# Properties predicted by machine learning for real and hypothetical materials (not calculations)

Task: estimate the ML-r2SCAN result for the CoZr₄C₂(110) surface in Cmcm.
Answer: E_surf 2.19 J/m²

Q: What does ML-r2SCAN give for a dilute Zn impurity in Au?
A: The enthalpy of dissolution of the solute from its elemental form is -0.53 eV.